Machine-learning estimates, not calculations

thallium(0001) bonded to dititanium nitride (101) was studied in surrogate r2SCAN+rVV10 (remark: this method has passed no lab check, and failed one on pairs that react), where its W_sep equals 1.8 J m-2. a tantalum nitride (10-10) (P-6m2)/tetragonal tin dioxide (101) stack was studied in surrogate r2SCAN+rVV10 (remark: this method failed a lab check: work of separation), where its W_sep equals 1.6 J m-2. Within surrogate r2SCAN+rVV10, molybdenum(110) bonded to zirconium monosilicide (111) (remark: this method has passed no lab check, and failed one on pairs that react) is found to have a W_sep of 4.2 J m-2. a hexagonal magnesium(0001)/tetragonal dihafnium silicide (101) stack was studied in surrogate r2SCAN+rVV10, where its W_sep equals 2 J m-2. Within surrogate r2SCAN+rVV10, vanadium(110) bonded to YB-ended yttrium diboride (11−21) (remark: this method has passed no lab check, and failed one on pairs that react) is found to have a W_sep of 4.3 J m-2. lanthanum(111) bonded to B-ended ditungsten boride (001) was studied in surrogate r2SCAN+rVV10 (remark: this method has passed no lab check, and failed one on pairs that react), where its W_sep equals 3.1 J m-2. Within surrogate r2SCAN+rVV10, a body-centered cubic potassium(111)/rhombohedral RbLaS2(0001) stack (remark: this method failed a lab check: work of separation) is found to have a W_sep of 0.4 J m-2. Within surrogate r2SCAN+rVV10, P63/mcm Y5Ge3(0001) on Fm-3m Au(100) is found to have a W_sep of 3.4 J m-2. Within surrogate r2SCAN+rVV10, I4/mcm Co2B(101) on C2/m Nb2Se(100) is found to have a W_sep of 3.1 J m-2. a bct indium(110)/Chevrel-phase Mo3Te4(10-11) stack was studied in surrogate r2SCAN+rVV10, where its W_sep equals 0.9 J m-2. a trigonal zirconium ditelluride (0001)/cubic TiIr3(110) stack was studied in surrogate r2SCAN+rVV10, where its W_sep equals 1.9 J m-2. P63mc MoN(10-10) on P63/mmc MnAs(10-10) was studied in surrogate r2SCAN+rVV10, where its W_sep equals 1.8 J m-2. an antifluorite diiridium phosphide (111)/orthorhombic silver copper sulfide (001) stack was studied in surrogate r2SCAN+rVV10 (remark: this method failed a lab check: work of separation), where its W_sep equals 2.4 J m-2. a tetragonal Zr3Te(100)/tetragonal strontium tungstate (001) stack was studied in surrogate r2SCAN+rVV10 (remark: this method failed a lab check: work of separation), where its W_sep equals 1.6 J m-2. Within surrogate r2SCAN+rVV10, a tetragonal titanium aluminide (110)/trigonal SrZn2P2(10-11) stack (remark: this method failed a lab check: work of separation) is found to have a W_sep of 1.4 J m-2. Pm-3m ZrRu(110) on P63/mmc Ti(10-10) was studied in surrogate r2SCAN+rVV10, where its W_sep equals 4.2 J m-2. Within surrogate r2SCAN+rVV10, an orthorhombic nickel germanide (101)/rhombohedral KHoS2(10-14) stack (remark: this method failed a lab check: work of separation) is found to have a W_sep of 1.1 J m-2. Within surrogate r2SCAN+rVV10, a face-centered cubic rhodium(100)/orthorhombic nickel monosilicide (011) stack is found to have a W_sep of 4.6 J m-2. a hexagonal beryllium(10-10)/body-centered cubic tantalum(110) stack was studied in surrogate r2SCAN+rVV10, where its W_sep equals 4.7 J m-2. Within surrogate r2SCAN+rVV10, tin(100) bonded to Sr-ended strontium stannate (010) (remark: this method failed a lab check: a work of adhesion's change between two substrates) is found to have a W_sep of 0.8 J m-2. a tetragonal niobium phosphide (001)/fluorite-type PtIn2(110) stack was studied in surrogate r2SCAN+rVV10, where its W_sep equals 3.2 J m-2. a hexagonal holmium(10-11)/face-centered cubic platinum(110) stack was studied in surrogate r2SCAN+rVV10, where its W_sep equals 5.5 J m-2. Within surrogate r2SCAN+rVV10, a rhombohedral barium titanate (11-20)/cubic silicon(111) stack is found to have a W_sep of 1.8 J m-2. Within surrogate r2SCAN+rVV10, a trigonal IrGe4(10-10)/orthorhombic molybdenum diphosphide (010) stack is found to have a W_sep of 1.6 J m-2. Within surrogate r2SCAN+rVV10, Na(110) on MgGa2O4(001) (spinel structure) (remark: this method failed a lab check: a work of adhesion's change between two substrates) is found to have a W_sep of 0.6 J m-2. Within surrogate r2SCAN+rVV10, a body-centered tetragonal protactinium(110)/orthorhombic diniobium carbide (100) stack is found to have a W_sep of 4.6 J m-2. Within surrogate r2SCAN+rVV10, a tetragonal iron platinum (001)/tetragonal zirconium dihydride (101) stack is found to have a W_sep of 3.8 J m-2. Within surrogate r2SCAN+rVV10, a cubic LaPt2(111)/monoclinic molybdenum dioxide (10-1) stack is found to have a W_sep of 3.1 J m-2. Within surrogate r2SCAN+rVV10, Pm-3m ZrRu(110) on P21/m ZrTe3(001) is found to have a W_sep of 2.2 J m-2. I4/mmm WSi2(110) on Pnnm InS(010) was studied in surrogate r2SCAN+rVV10 (remark: this method failed a lab check: work of separation), where its W_sep equals 1.6 J m-2. a tetragonal magnesium fluoride (110)/cubic germanium(100) stack was studied in surrogate r2SCAN+rVV10, where its W_sep equals 0.6 J m-2. a pyrite-type palladium diarsenide (100)/rhombohedral KNdS2(10-14) stack was studied in surrogate r2SCAN+rVV10 (remark: this method failed a lab check: work of separation), where its W_sep equals 0.6 J m-2.